# Output of a DFT surrogate

Crystal & Symmetry & Method & Average phonon frequency [cm⁻¹] \\
\hline
orthorhombic H$_{15}$C$_{19}$S$_3$N$_3$ & Pca2$_1$ & ML-r2SCAN meta-GGA & 1079 \\
tetragonal Ag$_4$F$_3$Br & I-42m & ML-r²SCAN+rVV10 & 135 \\
Cs3ScO3 & P21/c & ML-r²SCAN+rVV10 & 206 \\
CsTl3Cu2Sn2S8 & C2/m & ML-r²SCAN+rVV10 & 153 \\
SrCu3Mn4O12 & Im-3 & ML-r²SCAN+U & 377 \\
Ni2FeTaO6 & R3 & ML-r²SCAN+U & 356 \\
orthorhombic MnBa$_2$SSe$_2$ & Pnma & ML-r²SCAN+rVV10 & 132 \\
triclinic AlGaSn$_2$SeS$_3$ & P1 & ML-r2SCAN meta-GGA & 188 \\
rhombohedral nickel chromium hafnium sulfide Ni$_2$Cr$_3$HfS$_8$ & R-3m & ML-r2SCAN meta-GGA & 232 \\
triclinic calcium scandium oxide Ca$_2$Sc$_2$O$_5$ & P-1 & ML-r2SCAN meta-GGA & 336 \\
monoclinic CoSrP$_4$O$_{12}$ & C2/c & ML-r²SCAN+U & 511 \\
Sr3Lu2MgO8 & Pbcn & ML-r²SCAN+U+rVV10 & 278 \\
triclinic TeSe & P1 & ML-r²SCAN+rVV10 & 108 \\
Ba3Hf2PoO9 & P-3m1 & ML-r2SCAN meta-GGA & 259 \\
rhombohedral beryllium oxide BeO$_2$ & R-3m & ML-r²SCAN+U+rVV10 & 569 \\
triclinic cesium potassium zinc fluoride CsK$_2$ZnF$_5$ & P-1 & ML-r2SCAN meta-GGA & 186 \\
orthorhombic calcium yttrium oxide CaY$_2$O$_4$ & Cmcm & ML-r2SCAN meta-GGA & 301 \\
Ca5Cr3O12Cl & P63 & ML-r²SCAN+U & 349 \\
Sb2O2Se & Ibam & ML-r2SCAN meta-GGA & 222 \\
monoclinic silver tin arsenide AgSn$_2$As$_3$ & Cc & ML-r²SCAN+rVV10 & 141 \\
tetragonal calcium iron silicide CaFeSi & P4/nmm & ML-r2SCAN meta-GGA & 210 \\
orthorhombic intermetallic SrZnTl$_2$ & Cmcm & ML-r2SCAN meta-GGA & 76 \\
orthorhombic GaIn$_6$Mg$_3$SrGe$_2$ & Cmcm & ML-r2SCAN meta-GGA & 113 \\
orthorhombic SmOCl & Pnma & ML-r2SCAN meta-GGA & 239 \\
orthorhombic barium gallium nitride Ba$_5$Ga$_2$N$_4$ & Cmce & ML-r2SCAN meta-GGA & 179 \\
Tl3MnH5 & I4/mcm & ML-r2SCAN meta-GGA & 486 \\
monoclinic ZnHg$_4$H$_{12}$C$_9$O$_7$ & P2$_1$/c & ML-r²SCAN+rVV10 & 936 \\
triclinic GdBO$_3$ & P-1 & ML-r2SCAN meta-GGA & 500 \\
monoclinic yttrium indium sulfide YInS$_6$ & Pm & ML-r²SCAN+rVV10 & 212 \\
rhombohedral ScCaON & R3m & ML-r2SCAN meta-GGA & 335 \\
orthorhombic beryllium hydride BeH$_2$ & Ibam & ML-r2SCAN meta-GGA & 989 \\
triclinic potassium barium tungsten fluoride K$_6$Ba$_2$W$_5$F$_{33}$ & P-1 & ML-r²SCAN+U & 250 \\